Rough figures, taken from calculations and perturbed at random.

Going by approximate DFT-r2SCAN, the ΔE_seg (Si0.5Ge0.5 bulk → interface) for lead replacing germanium or silicon at the interface of Si0.5Ge0.5 grown on (001)-oriented germanium (1.55×10¹⁴ per cm²) (remark: the alloy is an ordered stand-in) should be -0.15 eV.
For Sb in place of Ge or Si at the interface of Si0.5Ge0.5 on Si(111) (1.95×10¹⁴ per cm²) (remark: the alloy is an ordered stand-in), the ΔE_seg (Si0.5Ge0.5 bulk → interface) expected from approximate DFT-HSE06 is about -0.04 eV.
For the ΔE_seg (GaSb bulk → interface) of P in place of Sb at the interface of InAs on GaSb(001) (1.33×10¹⁴ per cm²), approximate DFT-HSE06 yields about -0.2 eV.
With exchange and correlation described by approximate DFT-r2SCAN, the energy of segregation from the silicon interior to the interface for the GaP/Si(001) heterojunction with S replacing an interfacial Si atom (0.84×10¹⁴ per cm²) is about -0.29 eV.
If approximate DFT-r2SCAN is used for Cl as an interstitial at the interface of Si on Si0.75Ge0.25(001) (0.83×10¹⁴ per cm²) (remark: the alloy is an ordered stand-in), the resulting energy of segregation from the silicon interior to the interface is -0.04 eV.
For the copper interstitial at the interface between Al0.5Ga0.5As and the GaAs(001) substrate (0.78×10¹⁴ per cm²), the approximate DFT-r2SCAN ΔE_seg (GaAs bulk → interface) is -0.18 eV.
For the ΔE_seg (AlN bulk → interface) for oxygen occupying the nitrogen site at the boundary between the AlN layer and the underlying GaN(0001) (0.71×10¹⁴ per cm²), the approximate DFT-r2SCAN value is 0.0 eV.
The approximate DFT-HSE06 ΔE_seg (In0.25Ga0.75As bulk → interface) for carbon occupying the arsenic site at the boundary between the In0.25Ga0.75As layer and the underlying GaAs(001) (1.56×10¹⁴ per cm²) is about 0.0 eV.
Here the ΔE_seg (Si0.75Ge0.25 bulk → interface) for substitutional B on Ge or Si sites at the Si/Si0.75Ge0.25(001) heterointerface (1.66×10¹⁴ per cm²) (remark: the alloy is an ordered stand-in) is given by approximate DFT-HSE06 as about -0.03 eV.
Note that the approximate DFT-HSE06 ΔE_seg (Al0.25Ga0.75N bulk → interface) for the Be-for-Al or Be-for-Ga substitution at the heterointerface of Al0.25Ga0.75N on (0001)-oriented GaN (2.85×10¹⁴ per cm²) is about -0.05 eV.
When Te in place of Ge or Si at the interface of Si0.5Ge0.5 on Ge(001) (1.55×10¹⁴ per cm²) (remark: the alloy is an ordered stand-in) is treated with approximate DFT-r2SCAN, the ΔE_seg (Si0.5Ge0.5 bulk → interface) is 0.09 eV.
If you need the ΔE_seg (GaSb bulk → interface) for phosphorus occupying the antimony site at the boundary between the InAs layer and the underlying GaSb(001) (0.66×10¹⁴ per cm²), approximate DFT-r2SCAN gives about -0.09 eV.
Density functional theory with approximate DFT-r2SCAN puts the ΔE_seg (In0.5Ga0.5As bulk → interface) for the Se-for-As or Se-for-P substitution at the heterointerface of In0.5Ga0.5As on (001)-oriented InP (0.72×10¹⁴ per cm²) at about 0.0 eV.
